{"formula": "Nb2Pd3Te8", "sg": "Pbam", "case": "(010) surface, from the bulk band edges", "xc": "ML-hybrid DFT (HSE06)", "ionization potential [eV]": 5.16}
{"formula": "Ba2Pd(AsO4)2", "sg": "C2/m", "case": "(20-1) surface, from the bulk band edges", "xc": "ML-hybrid DFT (HSE06)", "ionization potential [eV]": 5.50}